These calculated values have been blurred a little, so none is exact

| crystal | system | functional | remark | transition level ε(6+/4+) measured from the VBM [eV] |
|---|---|---|---|---|
| baddeleyite-type HfO2 | defect pair of a S dopant on an O site and a Cu interstitial | approximate HSE | S_O–Cu_i(+6) may not be converged; a level of S_O–Cu_i may be missing | 1.34 |